Read every value below as a machine-learned estimate of what the stated method would give, not as a calculation or measurement. Some random noise has been added.

The ML-predicted r2SCAN functional places the work of separation after relaxation for the TiN(001)/SiC(110) (zinc blende structure) stack with F at a coverage of 0.21 ML between the layers (remark: not checked against measurements) at 1.0 J/m2.
Evaluating the interfacial segregation energy for an interstitial Cr atom sitting between the ReSi film and the Si(111) surface (remark: an idealized interface) with ML-predicted r2SCAN gives -1.8 eV.
Within ML-predicted HSE06, the defect binding energy (pair and separate parts all uncharged, positive means bound) for the nearest-neighbour configuration of a single La atom replacing Mo and a single Cr adatom in monolayer MoSe2 comes to 1.1 eV.
The ML-predicted HSE06 data give the pair dissociation energy (energy needed to split the neutral pair into isolated neutral defects) for tetragonal SrTiO3 containing one Li atom in an interstitial position and Si occupying one Ti site as nearest neighbours as 0.68 eV.
Turning to the C_S substitutional defect and C at a site normally held by W on neighbouring sites in bulk 2H-WS2, the ML-predicted HSE06 binding energy (cost of moving the two defects far apart, all species neutral) amounts to 1.73 eV.
Property: total binding energy (energy released on assembling the neutral cluster from isolated neutral defects); system: a dopant-vacancy complex of composition In2Bi2V in silicon; ML-predicted HSE06 value: 7.0 eV.
For a system consisting of interstitial Ru paired with a single Cd atom replacing Si at nearest-neighbour distance in SiGe, ordered as zinc blende (the real alloy is random), the ML-predicted HSE06 neutral-state binding energy is about 1.9 eV.
We report the ML-predicted HSE06 binding energy (drop in energy from two distant neutral defects to one neutral pair) for the first-neighbour pair formed by one vanadium atom in place of a host Ge atom and Sc substituting for Ge in SiGe, ordered as zinc blende (the real alloy is random) as 1.8 eV.
With the ML-predicted HSE06 functional, the binding energy (neutral pair relative to its separate neutral parts, positive if bound) for the nearest-neighbour configuration of the S_i defect and one As atom in place of a host N atom in bulk hexagonal BN works out to about 2.18 eV.
Evaluating the segregation energy (energy change on moving the dopant from inside the semiconductor to its most stable interface site) for a substitutional Be atom sitting between the V3Ge film and the SiGe(110) surface (remark: an idealized interface) with ML-predicted r2SCAN gives -1.04 eV.
If you need the bulk-to-interface transfer energy (dopant energy at the best interface site minus that in the semiconductor) for the Ru interstitial placed at the Ni3Si-on-SiGe(001) interface (remark: an idealized interface), ML-predicted r2SCAN gives -2.7 eV.
The ML-predicted r2SCAN dopant segregation energy (positive if the dopant prefers the semiconductor interior to every interface site) for substitutional S on the Si site at the IrSi/SiGe(110) interface (remark: an idealized interface) is -2.5 eV.
For the binding energy (drop in energy from two distant neutral defects to one neutral pair) of the nearest-neighbour pair of an interstitial O atom and a single Sc interstitial in BAs, ML-predicted HSE06 yields about 1.8 eV.
For the relaxed work of separation for an overlayer of Mo(110) on Ru-ended RuSi(111) (caesium chloride structure) with Cr at an areal density of 6.8 nm^-2 at the buried interface (remark: not checked against measurements), the ML-predicted r2SCAN value is about 4.1 J/m².
For the relaxed separation work for the Pd(001)/Sr-ended orthorhombic perovskite-type SrSnO3(010) interface with 4.6e14 N atoms per square centimetre (remark: this method failed a lab check: a work of adhesion's change between two substrates), the ML-predicted r2SCAN+rVV10 value is about 0.98 J/m².
